* Cs2Ca(CO3)2 [R-3m]: ML-r²SCAN effective mass of electrons 0.92 mₑ
* orthorhombic La3MoS6 [No. 58]: ML-r²SCAN+rVV10 effective mass of electrons 0.62 mₑ